Estimates for ideal, clean interfaces

## Cmcm YGe(010) on P6/mmm La10Si8O3(10-10)
ML-r2SCAN+rVV10 results
work of separation (WoS): 1.8 J/m2

## yttrium tetraboride (001) [P4/mbm] on Nb2Se (001) [C2/m]
ML-r2SCAN+rVV10 results
work of separation (WoS): 1.8 J/m2

## BiGaO3 (001) [Pcca] on TiP2S6 (100) [Fdd2]
ML-r2SCAN+rVV10 results
work of separation (WoS): 0.3 J/m2

## RbO (001) [Immm] on magnesium aluminate (110) [Fd-3m]
ML-r2SCAN+rVV10 results
work of separation (WoS): 0.3 J/m2

## hafnium diboride (10-11) [P6/mmm] on scandium monogermanide (111) [Cmcm]
ML-r2SCAN+rVV10 results
work of separation (WoS): 2.4 J/m2

## nickel nitride (0001) [P6_322] on silver iodide (111)A [F-43m]
ML-r2SCAN+rVV10 results
remark: this method failed a lab check: work of separation
work of separation (WoS): 1.3 J/m2

## ruthenium diboride (001) [Pmmn] on titanium dioxide (110) [P4_2/mnm]
ML-r2SCAN+rVV10 results
remark: this method failed a lab check: work of separation
work of separation (WoS): 1.2 J/m2

## ZrRu (110) [Pm-3m] on cobalt (100) [Fm-3m]
ML-r2SCAN+rVV10 results
work of separation (WoS): 4.2 J/m2

## P-6m2 TaN(10-11) on R-3m NaTmS2(10-14)
ML-r2SCAN+rVV10 results
remark: this method failed a lab check: work of separation
work of separation (WoS): 2.3 J/m2

## K3OI (100) [Pm-3m] on rubidium bromide (100) [Fm-3m]
ML-r2SCAN+rVV10 results
work of separation (WoS): 0.3 J/m2

## Ru4Si3 (001) [Pnma] on gold (110) [Fm-3m]
ML-r2SCAN+rVV10 results
work of separation (WoS): 3.1 J/m2

## carbon (110) [Fd-3m] on cobalt triantimonide (110) [Im-3]
ML-r2SCAN+rVV10 results
work of separation (WoS): 2.7 J/m2

## P63/mmc WSe2(0001) on F-43m BAs(111)A
ML-r2SCAN+rVV10 results
work of separation (WoS): 0.4 J/m2

## Ta5B6 (111) [Cmmm] on dysprosium (10-10) [P6_3/mmc]
ML-r2SCAN+rVV10 results
work of separation (WoS): 3.5 J/m2

## indium (110) [I4/mmm] on carbon (110) [Fd-3m]
ML-r2SCAN+rVV10 results
remark: this method failed a lab check: work of separation
work of separation (WoS): 2.2 J/m2

## P4/mmm CuAu(110) on P21/m TaSe3(001)
ML-r2SCAN+rVV10 results
work of separation (WoS): 1.1 J/m2

## tungsten (100) [Im-3m] on CaMg2Sb2 (0001) [P-3m1]
ML-r2SCAN+rVV10 results
remark: this method failed a lab check: work of separation
work of separation (WoS): 2.4 J/m2

## hafnium diselenide (0001) [P-3m1] on MgPSe3 (0001) [R-3]
ML-r2SCAN+rVV10 results
work of separation (WoS): 0.3 J/m2

## molybdenum dioxide (100) [P4_2/mnm] on cadmium cyanamide (01-12) [R-3m]
ML-r2SCAN+rVV10 results
remark: this method failed a lab check: work of separation
work of separation (WoS): 0.6 J/m2

## yttrium monoselenide (100) [Fm-3m] on calcium (111) [Fm-3m]
ML-r2SCAN+rVV10 results
work of separation (WoS): 0.8 J/m2

## CaAg (010) [Cmcm] on NdGa2 (10-11) [P6/mmm]
ML-r2SCAN+rVV10 results
work of separation (WoS): 1.5 J/m2

## chromium monoboride (111) [Cmcm] on Ba2ZnAs2 (010) [Ibam]
ML-r2SCAN+rVV10 results
remark: this method failed a lab check: work of separation
work of separation (WoS): 1.1 J/m2

## molybdenum disilicide (001) [I4/mmm] on lithium iodide (100) [Fm-3m]
ML-r2SCAN+rVV10 results
remark: this method failed a lab check: work of separation
work of separation (WoS): 0.3 J/m2

## bismuth (0001) [R-3m] on zirconium diboride (11-20) [P6/mmm]
ML-r2SCAN+rVV10 results
work of separation (WoS): 1.4 J/m2

## potassium magnesium hydride (100) [Pm-3m] on AlInP2 (100) [P-4m2] [zincblende (110)]
ML-r2SCAN+rVV10 results
work of separation (WoS): 0.6 J/m2

## sodium bromide (100) [Fm-3m] on tin(IV) fluoride (001) [I4/mmm]
ML-r2SCAN+rVV10 results
work of separation (WoS): 0.3 J/m2

## Nb2Se (001) [C2/m] on palladium monotelluride (10-10) [P6_3/mmc]
ML-r2SCAN+rVV10 results
work of separation (WoS): 0.9 J/m2

## C2/m Ta2Te3(20-1) on Fm-3m Co2MnSn(111)
ML-r2SCAN+rVV10 results
work of separation (WoS): 1.6 J/m2

## Pca21 HfO2(100) on Fm-3m KCl(100)
ML-r2SCAN+rVV10 results
work of separation (WoS): 0.5 J/m2

## tungsten disilicide (101) [I4/mmm] on hafnium (0001) [P6_3/mmc]
ML-r2SCAN+rVV10 results
work of separation (WoS): 4.5 J/m2

## silver gallium selenide (110) [I-42d] on calcium oxide (100) [Fm-3m]
ML-r2SCAN+rVV10 results
work of separation (WoS): 0.5 J/m2

## RbTmS2 (0001) [R-3m] on Ca4As2O (101) [I4/mmm]
ML-r2SCAN+rVV10 results
work of separation (WoS): 0.6 J/m2